A fitted model's guesses for known or invented materials.

Compound & Symmetry & Method & Result \\
\hline
YTa4Cr12Ni4Pd3 & P-6m2 & ML-DFT-r2SCAN & hydrostatic bulk modulus 137 GPa \\
BaLa$_{2}$Y$_{2}$Sc$_{2}$HfO$_{12}$ & P1 & ML-DFT-r2SCAN & predicted least direct gap 4.64 eV \\